Estimates for ideal, clean interfaces

hexagonal MnBi(10-10) on a hexagonal TiB₂(10-12) substrate by ML-estimated r2SCAN+rVV10 -> W_sep 2.23 J/m2
orthorhombic BaPd(010) on a C15 PrMg₂(110) substrate by ML-estimated r2SCAN+rVV10 -> W_sep 1.09 J/m2